Learned estimates of DFT results for real and hypothetical materials (not simulated directly):

## monolayer PtS2 on AuAl2(111)
ML-r²SCAN+rVV10 results
unrelaxed W_sep: 1.14 J/m^2

## GaS monolayer supported on AuAl2(111)
ML-r²SCAN+rVV10 results
unrelaxed W_sep: 0.32 J/m^2

## monolayer MoSSe (S side down) on RhTe2
ML-r²SCAN+rVV10 results
unrelaxed W_sep: 0.32 J/m^2

## BiOCl monolayer supported on In(001)
ML-r²SCAN+rVV10 results
unrelaxed W_sep: 0.27 J/m^2

## BiOBr monolayer supported on Cu(100)
ML-r²SCAN+rVV10 results
unrelaxed W_sep: 0.50 J/m^2

## phosphorene monolayer supported on Ti2CCl2
ML-r²SCAN+rVV10 results
unrelaxed W_sep: 0.26 J/m^2

## Bi2Se3 monolayer supported on VS2
ML-r²SCAN+rVV10 results
unrelaxed W_sep: 0.27 J/m^2

## monolayer ZrNCl on In(001)
ML-r²SCAN+rVV10 results
unrelaxed W_sep: 0.29 J/m^2

## WS2 monolayer supported on Mo(110)
ML-r²SCAN+rVV10 results
unrelaxed W_sep: 1.61 J/m^2

## SnS2 monolayer supported on ZrC(100)
ML-r²SCAN+rVV10 results
unrelaxed W_sep: 0.92 J/m^2

## WSSe monolayer (S side down) supported on NbN(100)
ML-r²SCAN+rVV10 results
unrelaxed W_sep: 1.13 J/m^2

## PtTe2 monolayer supported on Zn(0001)
ML-r²SCAN+rVV10 results
unrelaxed W_sep: 0.58 J/m^2

## Bi2Te3 monolayer supported on Sn(100)
ML-r²SCAN+rVV10 results
unrelaxed W_sep: 0.40 J/m^2

## WSi2N4 monolayer supported on ZrN(100)
ML-r²SCAN+rVV10 results
unrelaxed W_sep: 0.61 J/m^2

## Bi2Se3 monolayer supported on Sb(01-12)
ML-r²SCAN+rVV10 results
unrelaxed W_sep: 0.34 J/m^2

## phosphorene monolayer supported on Hf(0001)
ML-r²SCAN+rVV10 results
unrelaxed W_sep: 5.05 J/m^2

## Bi2Se3 monolayer supported on Mo(110)
ML-r²SCAN+rVV10 results
unrelaxed W_sep: 4.78 J/m^2

## SnS2 monolayer supported on AuIn2(111)
ML-r²SCAN+rVV10 results
unrelaxed W_sep: 0.64 J/m^2

## monolayer WS2 on In(001)
ML-r²SCAN+rVV10 results
unrelaxed W_sep: 0.38 J/m^2

## GaS monolayer supported on Ta2Se
ML-r²SCAN+rVV10 results
unrelaxed W_sep: 0.28 J/m^2

## GeSe monolayer supported on NiSi2(110)
ML-r²SCAN+rVV10 results
unrelaxed W_sep: 0.72 J/m^2

## monolayer PtS2 on 1T-TaS2
ML-r²SCAN+rVV10 results
unrelaxed W_sep: 0.28 J/m^2

## phosphorene monolayer supported on VS2
ML-r²SCAN+rVV10 results
unrelaxed W_sep: 0.33 J/m^2

## WSSe monolayer (S side down) supported on Zn(0001)
ML-r²SCAN+rVV10 results
unrelaxed W_sep: 0.45 J/m^2

## monolayer SnS on Cd(10-10)
ML-r²SCAN+rVV10 results
unrelaxed W_sep: 0.52 J/m^2

## MoS2 monolayer supported on AuIn2(111)
ML-r²SCAN+rVV10 results
unrelaxed W_sep: 0.47 J/m^2

## monolayer ZrS2 on Ta(100)
ML-r²SCAN+rVV10 results
unrelaxed W_sep: 3.28 J/m^2

## monolayer MoSSe (Se side down) on Ti(0001)
ML-r²SCAN+rVV10 results
unrelaxed W_sep: 1.98 J/m^2

## WSSe monolayer (Se side down) supported on Cu3Au(111)
ML-r²SCAN+rVV10 results
unrelaxed W_sep: 0.65 J/m^2

## arsenene monolayer supported on Bi(0001)
ML-r²SCAN+rVV10 results
unrelaxed W_sep: 0.30 J/m^2

## monolayer MoSi2N4 on NbS2
ML-r²SCAN+rVV10 results
unrelaxed W_sep: 0.32 J/m^2

## GaSe monolayer supported on Ru(0001)
ML-r²SCAN+rVV10 results
unrelaxed W_sep: 1.14 J/m^2